Machine-learning estimates, not calculations

{"formula": "hafnium oxide HfO₂", "sg": "P2₁/c", "case": "Siᵢ diffusion, monoclinic, net charge 0", "xc": "estimated HSE06", "migration barrier [eV]": 2.25}